Machine-learning estimates, not calculations

Calculations on a La2O3(110) (Ia-3)/Cu3VSe4(110) (P-43m) junction with surrogate r²SCAN+rVV10 yield a work of separation per unit area of 1.05 J m⁻².
Calculations on a W(110) (Pm-3n)/LiPb(10-11) (R-3m) junction with surrogate r²SCAN+rVV10 yield a work of separation per unit area of 2.45 J m⁻².
With surrogate r²SCAN+rVV10, we obtain for a GaN(110) (F-43m)/TlInSe2(110) (I4/mcm) junction a work of separation per unit area of 0.79 J m⁻².
Calculations on a ScF3(100) (Pm-3m)/AgLaOS(102) (P4/nmm) junction with surrogate r²SCAN+rVV10 yield a work of separation per unit area of 0.64 J m⁻².
Calculations on a V3Sb(110) (Pm-3n)/Ti3AlN(110) (Pm-3m) junction with surrogate r²SCAN+rVV10 yield a work of separation per unit area of 5.38 J m⁻².
Calculations on I4/mmm WSi2(001) on Ccce AuSn4(010) with surrogate r²SCAN+rVV10 yield a work of separation per unit area of 1.64 J m⁻².
Calculations on Tl(0001) on Sc2Si2O7(110) (thortveitite structure) with surrogate r²SCAN+rVV10 (remark: this method failed a lab check: a work of adhesion's change between two substrates) yield an interface separation energy of 0.4 J m⁻².
With surrogate r²SCAN+rVV10, we obtain for I4/mcm BaTe2(112) on Pnma Ca2SiO4(100) a work of separation per unit area of 1.1 J m⁻².
Calculations on a ZrN(100) (Fm-3m)/CoSn2(100) (I4/mcm) junction with surrogate r²SCAN+rVV10 yield a work of separation per unit area of 1.55 J m⁻².
Calculations on P63/mmc Ho(0001) on Pm-3m VTc(100) with surrogate r²SCAN+rVV10 yield a work of separation per unit area of 4.16 J m⁻².
With surrogate r²SCAN+rVV10, we obtain for a BaMgF4(010) (Cmc21)/KSmS2(10-14) (R-3m) junction a work of separation per unit area of 0.68 J m⁻².
With surrogate r²SCAN+rVV10, we obtain for a Na2PtO2(011) (Immm)/AlGaN2(100) (Pmc21) [wurtzite (11-20)] junction a work of separation per unit area of 0.74 J m⁻².
Calculations on P63/mmc La(0001) on P6/mmm TiB2(0001) with surrogate r²SCAN+rVV10 yield a work of separation per unit area of 4.22 J m⁻².
With surrogate r²SCAN+rVV10, we obtain for an As2Te3(100) (C2/m)/MgS(100) (Fm-3m) junction a work of separation per unit area of 0.24 J m⁻².
With surrogate r²SCAN+rVV10, we obtain for a Pt2Si(101) (I4/mmm)/HfTe5(010) (Cmcm) junction a work of separation per unit area of 0.87 J m⁻².
With surrogate r²SCAN+rVV10, we obtain for an Al(111) (Fm-3m)/NiAl(110) (Pm-3m) junction a work of separation per unit area of 2.53 J m⁻².